Machine-learning estimates, not calculations

Within ML-predicted r2SCAN, P_int in charge state +5 in SiC (4H) is found to have a migration barrier of 2.83 eV.

Within ML-HSE06, W occupying one Hf site and Mo on the Hf sublattice on neighbouring sites in o-HfO2 (Pca21) is found to have a pair binding energy at total charge 0 of 0.15 eV.